Machine-learning estimates, not calculations

| formula | theory | work of separation per unit area [J/m2] |
|---|---|---|
| Fm-3m VH2(110) on Cmcm TaB(010) | ML-estimated r2SCAN+rVV10 | 3.93 |
| TaNi2(112)/GdSb(100) interface | ML-estimated r2SCAN+rVV10 | 2.86 |
| SrPd5(11-21)/YNi2(110) interface | ML-estimated r2SCAN+rVV10 | 3.44 |
| R-3m KLaO2(0001) on P-3m1 SrMg2As2(0001) | ML-estimated r2SCAN+rVV10 | 0.25 |